Surrogate-model predictions

RuAl(111) on Cs₂PbCl₆(110) by ML-predicted r2SCAN+rVV10 (remark: this method failed a lab check: work of separation) → work of separation 1.63 J m⁻²
P63/mcm Zr5Si3(10-10) on P-43m Cu3NbSe4(110) by ML-predicted r2SCAN+rVV10 (remark: this method failed a lab check: work of separation) → work of separation 2.26 J m⁻²
TaNi₂(112) on ZrNi₃(0001) by ML-predicted r2SCAN+rVV10 → work of separation 4.21 J m⁻²
P-4m2 AlInAs2(100) [zincblende (110)] on R-3 Ba2BiSbO6(11-20) by ML-predicted r2SCAN+rVV10 → work of separation 1.63 J m⁻²
TiSi(001) on Y₄C₅(010) by ML-predicted r2SCAN+rVV10 → work of separation 3.87 J m⁻²
Ni(110) on MnTiO₃(0001) by ML-predicted r2SCAN+rVV10 (remark: this method failed a lab check: work of separation) → work of separation 1.56 J m⁻²
W₅Si₃(110) on In(110) by ML-predicted r2SCAN+rVV10 → work of separation 2.38 J m⁻²
Cmcm TaB(010) on Fm-3m LiF(100) by ML-predicted r2SCAN+rVV10 (remark: this method failed a lab check: work of separation) → work of separation 0.63 J m⁻²